Approximate values: calculated results with some random noise added.

As for B on Al's site next to Y on Al's site in wurtzite AlN (P63mc), the binding energy Eb (positive if bound) for neutral defects with approximate hybrid DFT (HSE06) comes out at about 0.4 eV.
The approximate HSE06 (VASP, unrelaxed, k points: 2) prediction for the electron Schottky barrier shift ΔφBn of a-Ti0.50(Si,Ge)0.50/Si0.5Ge0.5 contact sample no. 3 with Ga_Ge at film site no. 13 (8 Ti + 1 Si coordination) is 0.00 eV.
The value we adopt for the approximate hybrid DFT (HSE06) impurity energy at the interface relative to the Si interior of Br in an interfacial interstitial site of the Si-on-Si0.75Ge0.25(001) heterostructure (1.66×10¹⁴ cm⁻²) (remark: the alloy is an ordered stand-in) is about -0.06 eV.
For reference, the approximate DFT (r2SCAN) impurity-vacancy binding energy (positive for attraction) for V(Ir)-mediated Pt(Ir) diffusion in iridium (Fm-3m, no. 225, fcc) is about 0.12 eV.
With exchange and correlation described by approximate DFT (r2SCAN), the W_sep (unrelaxed) for crystalline Ta3Ir in contact with Al2O3, with 4.5 O/nm² at the interface (remark: a learned potential made the glass) is about 2.7 J/m^2.
The vacancy formation energy that approximate DFT (r2SCAN) assigns to V(W)-mediated Ag(W) diffusion in tungsten (Im-3m, no. 229, bcc) is about 3.6 eV.
If you need the valence-band offset (InSe minus ZrSe3) for ZrSe3 on InSe (remark: this method failed a lab check: barrier for holes), approximate r2SCAN+rVV10 with HSE06 band edges gives about -0.51 eV.
The energy barrier for migration along [0 0 1] that approximate hybrid DFT (HSE06) assigns to antimony interstitial migration in gallium oxide (C2/m, no. 12, β-phase, charge state +5) (remark: r2SCAN's barrier changed by +0.42 eV from the smaller supercell to the larger, so it may not be converged in the cell's size; In r2SCAN a form with the displaced host atom further from the guest, or the host further rearranged, lies up to 0.7 eV below the lowest compact form; The r2SCAN search in 90 sites also met a path whose top is at only about 1.3 eV) is 1.88 eV.
We report the approximate r2SCAN (Ansatz, mesh ang: 32) segregation energy per point defect for a Σ3(111) grain boundary in Co with N in hole 1, in a 2-fold cell as about -0.4 eV.
The approximate r2SCAN (VASP, relaxed, k points: 4) result for the energy of segregation from the bulk of As for Si in plane 3 (site 1, with 4 Si as neighbours) at a contact of amorphous Ti0.33Si0.67 on Si, sample 2 is about -0.73 eV.
Approximate HSE06+SOC | the Si0.4375Ge0.5625/Si0.59375Ge0.40625 heterojunction, (001) orientation, at the in-plane lattice constant of Ge | valence-band offset (Si0.4375Ge0.5625 minus Si0.59375Ge0.40625) | about -0.08 eV
In the case of nitrogen in an interstitial position next to nitrogen in an interstitial position in monoclinic hafnium oxide (P21/c, no. 14) (remark: N_i can rearrange into a lower defect), the binding energy Eb (positive if bound) for N(i)⁻¹ + N(i)⁻¹ -> (N(i)–N(i))⁻² from approximate DFT (r2SCAN) is about 1.68 eV.
